- amorphous Co54Zn46 oxide: ML-r²SCAN+rVV10 (remark: a learned potential made the glass) Young's modulus 94 GPa
- TiCoAl (No. 63): ML-r²SCAN, quasi-harmonic to first order mean linear thermal expansion at 300 K by r2SCAN 9.2 10⁻⁶/K
- In₀.₄₃₇₅Al₀.₅₆₂₅As₀.₃₇₅Sb₀.₆₂₅/In₀.₈₁₂₅Ga₀.₁₈₇₅As₀.₅Sb₀.₅ heterostructure on a (001) GaSb substrate: ML-HSE06 + SOC (remark: this method failed a lab check) hole barrier from the first layer into the second -0.22 eV
- a-Ge₉As₂₆Se₆₅ (at.%): ML-r²SCAN+D3 (remark: a learned potential made the glass) formation energy -0.07 eV/atom
- Li2SrSiS4 (I-42m): ML-r²SCANh electronic permittivity 4.24
- InₓGa₁₋ₓAs (x = 0.5)/Hg₀.₃₇₅Zn₀.₁₂₅Cd₀.₅S₀.₅Se₀.₅ heterostructure on a (001) InP substrate: ML-HSE06 + SOC (remark: this method failed a lab check) hole barrier from the first layer into the second 0.69 eV
- a-Ge₂₁As₁₇Se₆₂ (at.%): an ML model of a learned potential density 4.04 g/cm³
- La3SmPa4O16 (Imm2): ML-DFT (r2SCAN) shear modulus 79 GPa
- KLaO₂(0001) (R-3m) grown on Ge₂Sb₂Te₅(0001) (P-3m1): ML-r²SCAN+rVV10 (remark: this method failed a lab check) work of separation 0.26 J/m²
- NiZnO2 (P4/mmm), interstitial H: an ML model of the study of a defect (r²SCAN, against HSE06's band edges) (remark: further charges may be stable) defect's formation energy in mid-gap, under the growth that favours it 1.62 eV
- Sr₂Ca₃Y₂Zn₆Ag₈ (No. 160): ML-DFT (r2SCAN) shear modulus 17.7 GPa
- Nb₂PS₁₀ (No. 18): ML-DFT (r2SCAN) electronic permittivity 5.05
- Sc₃As₂ (No. 12), (100) surface plane: ML-DFT (r2SCAN) work function 3.60 eV
- CaIrO₄ (No. 13): ML-DFT (r2SCAN) electronic permittivity by r2SCAN 8.2
- PdGeIrO₆ (No. 163), (0001) surface plane: ML-DFT (r2SCAN) work function 6.41 eV
- Ca₃InSe₄Cl (No. 140): ML-r²SCAN+rVV10 mean electron effective mass 0.43 electron masses
- Cu₂TlGaO₄ (No. 164), (11-20) surface plane: ML-r²SCAN+rVV10 surface energy 0.76 J/m²
- a-Al₂O₃–La₂O₃–HfO₂ (53 mol% Al₂O₃, 17.9 mol% La₂O₃, 29.1 mol% HfO₂): ML-DFT (r2SCAN) (remark: a learned potential made the glass) static dielectric constant 13.9
- amorphous La60Hf28Zr12 oxide: ML-DFT (r2SCAN) (remark: a learned potential made the glass) static dielectric constant 24.0
- Ca₄Al₆O₁₃(100) (I-43m) on top of RbO(011) (Immm), fit 2: ML-r²SCAN+rVV10 with HSE06 band edges valence offset (film less substrate) -2.67 eV
- K₂TeI₆ (No. 14), point defect Hᵢ: ML-r²SCAN+rVV10 with HSE06 band edges (remark: further charges may be stable) transition level above valence band (+1/0) 1.18 eV
- AgNO₃ (No. 160), migration of the N vacancy, ion charge: 2, path: the easiest: ML-HSE06 on a learned potential's paths migration barrier 0.88 eV
- Zr5MoRu4 (Pnma): ML-DFT (r2SCAN) formation energy -0.56 eV per atom
- MoS₂(0001) (R3m) contacted by Pd₇Se₂(001) (P2₁/c): ML-r²SCAN+rVV10 with HSE06 band edges (remark: this method failed a lab check) electron barrier 0.64 eV